Within ML-r2SCAN, PtIr2Au5 [Pbam] is found to have a colour CIELAB (L*) of 84.1.

triclinic Y3Th2Nb9Fe2Ir36 [P1] was studied in ML-r2SCAN, where its colour CIELAB (L*) equals 81.3.

Within ML-r2SCAN, monoclinic Zn2GaSb [Cm] is found to have a colour CIELAB (L*) of 84.0.

monoclinic Y4V12CoIrPt3 [Pm] was studied in ML-r2SCAN, where its colour CIELAB (L*) equals 80.1.

Sc6Ru5B [Immm] was studied in ML-r2SCAN, where its colour CIELAB (L*) equals 72.0.

Within ML-r2SCAN, monoclinic Pd3Ag4Au2 [C2/m] is found to have a colour CIELAB (L*) of 80.3.

monoclinic CsK10V8Br6Cl24 [C2/m] was studied in ML-r2SCAN+U+rVV10, where its colour CIELAB (L*) equals 39.5.

Ba4Co6As5Se6 [P1] was studied in ML-r2SCAN+rVV10, where its colour CIELAB (L*) equals 67.4.

orthorhombic Zr6MoRu5 [Immm] was studied in ML-r2SCAN, where its colour CIELAB (L*) equals 78.4.

cubic ordered Mg0.5Zn0.5Mn2S4 [F-43m] was studied in ML-r2SCAN, where its colour CIELAB (L*) equals 56.7.

tetragonal SnOsRh [I-4m2] was studied in ML-r2SCAN, where its colour CIELAB (L*) equals 80.1.

Within ML-r2SCAN, Mg3Cu2Al [Fd-3m] is found to have a colour CIELAB (L*) of 91.0.